ML-r2SCAN on a learned potential's paths gives Mo migration by the interstitial mechanism in ZrMoGe in Pnma (path: the easiest) a migration barrier of 0.76 eV. ML-r2SCAN+rVV10 gives the Li(110)–rock salt-type BaO(110) interface (remark: this method failed a lab check) a W_sep of 1.22 J m⁻². ML-DFT-r2SCAN gives the (10-11) facet of B2Cu3Ti in No. 191 an E_vac − E_F of 4.46 eV. ML-DFT-r2SCAN predicts that Sc3ZrRu4 in Pm-3m has an intraband plasma energy at the r2SCAN level of 6.58 eV. ML-DFT-HSE06 gives Ba3MnGe2O8 in P-3m1 an optical permittivity ε_opt of 3.46. ML-DFT-r2SCAN predicts that a-La55Zr18Co27 (remark: a learned potential made the glass) has an E_form of 0.05 eV atom⁻¹. ML-DFT-r2SCAN gives the (010) facet of N7Nb3ScZn in No. 13 an E_vac − E_F of 5.08 eV. an ML model of the study of adsorption in HSE06 (starting from r2SCAN's structures) predicts that the (111) facet of P2Zn3 in No. 206 has a hybrid-DFT (HSE06) adsorption energy for *F of -0.11 eV. ML-DFT-r2SCAN gives ScZn in Pm-3m (remark: without LO-TO splitting) a maximum zone-center phonon frequency (no LO-TO splitting) of 201 1/cm. ML-DFT-HSE06 predicts that VO(AsO4) in Pnma has an optical permittivity ε_opt of 3.74. ML-r2SCAN+rVV10 gives SnPdSe3S in Cmc21 a ΔH_f of -0.36 eV atom⁻¹. ML-DFT-r2SCAN predicts that GaLaO5Sr2 in No. 69 (temperature: 300) has a r2SCAN-BTE orientationally averaged lattice thermal conductivity at room temperature in the isotopically pure limit of 1.78 W m⁻¹ K⁻¹.